Estimates, from a fitted model

Each compound, then its ML-estimated thermionic work function [electron-volts]
CH5N2GeBr3 | 5.03
LaMo6O8 | 4.24
Pt0.25Ge0.75 | 4.61
Ga6Pr | 3.98
Ir2MnNi3 | 4.86
Si5Ir3 (P-62m) | 4.98
Pr0.9Nd0.1B5.87 | 2.93
SSe6Si3Tb2Te2 | 5.07